Approximate values from a learned model for possibly hypothetical materials

[ML-DFT (r2SCAN)] Na3Eu3Sc5Bi2Se15 in P1: electron mass (along c) = 1.90 m_e
[ML-DFT (r2SCAN)] Ta5Ir4Mn in P4/mmm: sunlight absorbed by an opaque piece = 39.6 %
[ML-r²SCAN with HSE06 band edges] Ba2Zn2O2TeS in P3m1, point defect Pm_Ba, in the growth limit that most favours this defect (remark: further charges may be stable): formation energy with Fermi level at valence band top (charge 0) = 1.24 eV
[ML-DFT (r2SCAN)] Mg2Cu3Zn in R-3m: Young's modulus = 124 GPa
[ML-DFT (r2SCAN)] Ba14Hf7SiAg14Se36 in P-1: r2SCAN gap without the coupling = 1.26 eV
[ML-r²SCAN+rVV10] Fm-3m vanadium dihydride (110)/Fm-3m copper(100), coincidence cell 3: contact potential = -0.82 eV
[ML-DFT (r2SCAN)] Ag8GeO6 in Pna21: Young's modulus = 36.3 GPa
[ML-DFT (r2SCAN)] Ca2Mg7Ga4Cu3 in R-3m: elastic constant (C33) = 101 GPa
[ML-DFT (r2SCAN)] Zr2BeCu12Ag9 in P-6: plasmonic quality −ε1/ε2 at 633 nm = 0.66
[ML-DFT (r2SCAN)] Mo3TcZn2 in P-3m1: Young's modulus = 240 GPa
[ML-DFT (r2SCAN)] Ca2Pd3CuAl4 in P-4m2: permittivity at 633 nm (ε1) = -15.0
[ML-DFT (r2SCAN)] Y4FeAl in C2/c: highest plasma frequency = 2.09 eV
[ML-DFT (r2SCAN)] Ca2In4CuSb3 in P-4m2: bulk over shear modulus = 4.44
[ML-r²SCAN+rVV10] C3H6KO7P in P-1: transverse sound speed = 2.32 km/s
[ML-DFT (r2SCAN)] V2In3AsO11 in Fmmm: hole mass (along c) = 3.5 m_e
[ML-DFT (r2SCAN)] Ca2MgPN in P4/mmm: interband ε2 (1 eV) = 1.56
[ML-DFT (r2SCAN)] Mg6As2O11 in P1: largest longitudinal d = 3.2 pC/N
[ML-DFT (r2SCAN)] Ni5Pt2Cu in I4/mmm: lowest plasma frequency = 5.41 eV
[ML-DFT (r2SCAN)] MgZrSc3Ti3Al2Ge6 in P4/mmm: cohesive energy = 4.68 eV/atom
[ML-r²SCAN+U] ZnMnAs2O7 in P21/c: estimated least direct gap = 2.00 eV
[ML-DFT (r2SCAN)] NiPd3Au4 in P4/mmm: states at the Fermi level = 0.548 per eV per atom
[ML-DFT (r2SCAN)] Ho5Rh3 in P63/mcm: interband ε2 (3 eV) = 14.3
[ML-DFT (r2SCAN)] La2O(GeN2)2 in C2/c: electron Frohlich coupling = 1.86
[ML-r²SCAN+rVV10] Yb2HgSe4 in Fd-3m: interband ε2 (2 eV) = 1.83